RuAl(110)/1L-PdS2 by ML-r2SCAN+rVV10 => unrelaxed work of separation 2.84 J/m²
monolayer GaSe on As(01-12) by ML-r2SCAN+rVV10 => unrelaxed work of separation 0.30 J/m²
PtTe/1L-WSi2N4 by ML-r2SCAN+rVV10 => unrelaxed work of separation 0.30 J/m²
NiTe2/1L-MoSe2 by ML-r2SCAN+rVV10 => unrelaxed work of separation 0.30 J/m²